A fitted model's guesses for materials that may not exist (not first-principles results):

When a (110)-oriented surface of Ni₂TeSn [Fm3̄m, cubic] is calculated with ML-RPBE, the adsorption energy of OH by RPBE is 0.49 eV. We ran ML-RPBE on the (001) surface of Ba3Au4Ga7 [Immm] and found that its adsorption energy of S by RPBE is -1.72 eV. We ran an ML model of the study of adsorption in HSE06+D4 (starting from r2SCAN+rVV10's structures) on a (201̄)-oriented surface of Ra₂SnTe₃ [C2/c, monoclinic] and found that its adsorption energy of S by HSE06+D4 is -0.06 eV. When a (111)-oriented surface of ZrNi₈InGa₆ [P4/mmm, tetragonal] is calculated with an ML model of the study of adsorption in HSE06 (starting from r2SCAN's structures), the adsorption energy of N by HSE06 is -0.76 eV. When the (110) surface of AlVN2 [P4/mmm] is calculated with ML-RPBE, the adsorption energy of O by RPBE is -0.38 eV. When a (001)-oriented surface of Ca₄Y₃S₈ [C2/m, monoclinic] is calculated with ML-r2SCAN, the adsorption energy of H by r2SCAN is -0.26 eV. We ran ML-RPBE on the (11-1) surface of BeWSiO6 [P312] and found that its adsorption energy of Cl by RPBE is 0.78 eV. We ran an ML model of the study of adsorption in HSE06 (starting from r2SCAN's structures) on a (100)-oriented surface of K₂CuAs [Cmcm, orthorhombic] and found that its adsorption energy of CO by HSE06 is -0.38 eV.